Values estimated by a neural network for known or invented materials (not simulated directly)

InP/In0.4375Al0.4375Ga0.125As on InP(110) by ML-HSE06 + SOC (remark: this method failed a lab check) -> valence band offset ΔEv (positive if lower in In0.4375Al0.4375Ga0.125As) -0.2 eV
In0.3125Al0.4375Ga0.25As0.1875P0.8125/InxGa1−xAs (x = 0.375) heterojunction, coherently strained to (001)-oriented GaAs by ML-HSE06 + SOC (remark: this method failed a lab check) -> valence band offset ΔEv (positive if lower in In0.375Ga0.625As) -0.7 eV